- Sc3Nb6CdIn5Ga4 [P4/mmm], (215) surface: ML-r2SCAN surface energy 1.5 J/m2
- KBa3Ce3PaAs8 [R-3m], (10-11) facet: ML-r2SCAN+rVV10 surface energy 0.9 J/m2
- Sc3Fe8Ba [R3m], (11-26) facet: ML-r2SCAN surface energy 1.4 J/m2
- actinium(III) sulfide [R-3c], (10-10) facet: ML-r2SCAN+rVV10 surface energy 0.7 J/m2
- NbW2MoB4 [Amm2], (1 0 0) facet: ML-r2SCAN surface energy 3.3 J/m2
- La5PdTe3 [P63/mcm], (0001) facet: ML-r2SCAN surface energy 0.8 J/m2
- NaTl4In2 [I4/mmm], (0 0 1) facet: ML-r2SCAN surface energy 0.3 J/m2
- Ta2O5 [P212121], (001) surface: ML-r2SCAN surface energy 1.0 J/m2
- Yb4Pu2Al18Zn24Cu9 [R-3m], (01-12) facet: ML-PBEsol surface energy 1.4 J/m2
- SbMoO4 [Cmmm], (111) surface: ML-r2SCAN surface energy 1.2 J/m2
- cobalt digermanide [P63/mmc], (20-21) facet: ML-r2SCAN surface energy 1.2 J/m2
- magnesium sulphide [F-43m], (1 1 0) facet: ML-r2SCAN+rVV10 surface energy 0.8 J/m2
- Fe3Ag5Sc [P4/mmm], (1 0 0) facet: ML-r2SCAN surface energy 1.4 J/m2
- Sc2TaS5 [P-3], (20-21) facet: ML-r2SCAN+rVV10 surface energy 0.6 J/m2
- Zn4Nb2Po9 [P-3c1], (10-11) facet: ML-r2SCAN surface energy 0.2 J/m2
- U4O3N [Pm-3m], (2 1 1) facet: ML-r2SCAN surface energy 1.4 J/m2